These calculated values have been blurred a little, so none is exact.

Note that the approximate r2SCAN meta-GGA highest solute-jump saddle-point energy E$_{sp}$ for vanadium migration by the vacancy mechanism in Rh (Fm-3m, fcc, on Rh's site, paired with a vacancy of Rh) is 1.3 eV.
The approximate HSE06 hybrid DFT value of the highest solute-jump saddle-point energy E$_{sp}$ for C migration by the vacancy mechanism in MgO (Fm-3m, rock-salt, on O's site, paired with a vacancy of O, charge -2) is 4.5 eV.
Within the approximate HSE06 hybrid DFT approximation, the highest solute-jump saddle-point energy E$_{sp}$ for diffusion of silicon-site phosphorus via silicon vacancies in 4H-SiC (P6$_{3}$mc, hexagonal, q = -2, unpaired electrons: 1) takes the value 3.13 eV.
The highest solute-jump saddle-point energy E$_{sp}$ that approximate HSE06 hybrid DFT assigns to diffusion of selenium-site nitrogen via selenium vacancies in bulk 2H-WSe$_{2}$ (P6$_{3}$/mmc, hexagonal, q = +1) is about 3.76 eV.
For diffusion of aluminum-site tin via aluminum vacancies in corundum Al$_{2}$O$_{3}$ (R-3c, rhombohedral, q = -2) (remark: 1 of the search's elastic bands or relaxations gave no result, which could hide a lower path), approximate HSE06 hybrid DFT gives the highest solute-jump saddle-point energy E$_{sp}$ as 2.02 eV.
For the highest solute-jump saddle-point energy E$_{sp}$ of diffusion of indium-site hafnium via indium vacancies in bixbyite In$_{2}$O$_{3}$ (Ia-3, cubic, q = -2), approximate HSE06 hybrid DFT yields about 2.61 eV.
In this work, the highest solute-jump saddle-point energy E$_{sp}$ for B migration by the vacancy mechanism in C (Fd-3m, diamond-cubic, on C's site, paired with a vacancy of C, charge -1, unpaired electrons: 2) at the approximate HSE06 hybrid DFT level is about 1.63 eV.
[approximate HSE06 hybrid DFT] The highest solute-jump saddle-point energy E$_{sp}$ for diffusion of phosphorus-site nitrogen via phosphorus vacancies in zinc blende InP (F-43m, cubic, q = -1) is about 2.3 eV.
